Neural-network predictions:

At the ML-r2SCAN+rVV10 level, RbBr3 in Pnma shows an energy separation to the next conduction band of 0.0 eV. According to ML-r²SCAN, BaCaMg2P2F2 in P4/nmm, tetragonal has an energy separation to the next conduction band of 0.3 eV. At the ML-r2SCAN+rVV10 level, YScAl2Te6 in P2_1/c, monoclinic shows an energy separation to the next conduction band of 0.0 eV. According to ML-r²SCAN, Cu8SnS6 in Pmn2_1, orthorhombic has an energy separation to the next conduction band of 0.7 eV. At the ML-r²SCAN level, KAgHfTe3 in P31m, trigonal shows an energy separation to the next conduction band of 0.3 eV. According to ML-r²SCAN, Sm2SO6 in C2/c, monoclinic has an energy separation to the next conduction band of 0.2 eV. At the ML-r²SCAN level, K2ZrGa2O6 in C2/m, monoclinic shows an energy separation to the next conduction band of 1.6 eV. At the ML-r²SCAN level, TlRuI3 in Pnma, orthorhombic shows an energy separation to the next conduction band of 0.0 eV. According to ML-r²SCAN, Na2(SH)(TeH) in Pm, monoclinic has an energy separation to the next conduction band of 0.7 eV. At the ML-r2SCAN+rVV10 level, K4SrI6 in R-3c, rhombohedral shows an energy separation to the next conduction band of 0.4 eV. At the ML-r2SCAN+rVV10 level, C22H14As4O4 in P-1, triclinic shows an energy separation to the next conduction band of 0.2 eV. According to ML-r²SCAN, As2BaOsO6 in R-3, rhombohedral has an energy separation to the next conduction band of 0.3 eV.